Provenance: each value below was estimated by a machine-learned model emulating the named method, and none was calculated or measured. Some random noise has been added.

Turning to Zn at an interstitial site added to a cluster of one P substituted next to a vacancy in germanium, the surrogate HSE06 trap binding energy (last interstitial only, all species neutral, positive if trapped) amounts to 5.02 eV.
For the gold–gold complex (Au<sub>i</sub>–Au<sub>i</sub>) in zinc-blende SiGe (an ordered alloy), the binding energy (positive if they attract) (between neutral defects) at the surrogate HSE06 level of theory is 1.47 eV.
We report the surrogate HSE06 binding energy (neutral pair from neutral constituents, energy released on pairing) for Co on Si's site next to Sb on Si's site in zinc-blende SiGe (F-43m, an ordered alloy) as about 1.0 eV.
Method: surrogate HSE06; property: interstitial trapping energy (energy before capture minus energy after, neutral charge states throughout); structure: an interstitial Ru atom bound to a vacancy with four Be on neighbouring lattice sites in diamond cubic silicon (Fd-3m, cubic); value: 2.9 eV.
With the surrogate HSE06 functional, the capture energy (drop in energy on adding one neutral interstitial to the neutral cluster) for a single Mo interstitial attached to the vacancy-dopant cluster Mg2V in diamond cubic Si (Fd-3m) works out to 1.9 eV.
Surrogate HSE06 | diamond cubic Si (Fd-3m) containing an interstitial Mn atom attached to a vacancy decorated with two Sn on adjacent substitutional sites | trap binding energy (last interstitial only, all species neutral, positive if trapped) | about 2.44 eV
